These calculated values have been blurred a little, so none is exact

When Si at a site normally held by Ga in the first coordination shell of Si at a site normally held by Ga in zinc-blende GaAs [F-43m] is calculated with approximate HSE06 (remark: at or just beyond a band edge in HSE06), the location of ε(+2/+1) above the valence band edge is 1.87 eV.
We ran approximate HSE06 on the Si_In substitutional defect and the Mo-on-In substitution on neighbouring sites in bixbyite In2O3 [Ia-3] and found that its energy gain upon Mo_In(+1) + Si_In(+1) → Mo_In–Si_In(+2) is -0.12 eV.
When C on the O sublattice next to substitutional Y on the Al site in α-Al2O3 is calculated with approximate HSE06 (remark: C_O–Y_Al(+4) may not be converged; the host may rearrange around C_O–Y_Al(+4); C_O(+4) may not be converged), the pair binding energy (C_O(+4) + Y_Al(0) → C_O–Y_Al(+4)) is 1.38 eV.
We ran approximate HSE06 on substitutional Al on the Hf site and Ta at a site normally held by Hf on neighbouring sites in HfO2 [Pca21] (remark: some electrons of Al_Hf–Ta_Hf(-4) may be the host's own; Al_Hf–Ta_Hf(-4) may not be converged; some electrons of Al_Hf–Ta_Hf(-5) may be the host's own; Al_Hf–Ta_Hf(-5) may not be converged) and found that its position of the -4/-5 level above the VBM is 4.91 eV.